Estimated by a model fitted to DFT

LiTaO3 (R3c), As migration by the vacancy mechanism, rhombohedral, on O's site, paired with a vacancy of O, charge +1 by estimated r²SCAN -> migration barrier 2.56 eV
bixbyite In2O3 (No. 206), Be-Cl pair (Be_In–Cl_O) by estimated HSE06 -> pair binding energy for (Be_In–Cl_O)^{+2} formed from Be_In^{+1} + Cl_O^{+1} (energy released on pairing) 0.54 eV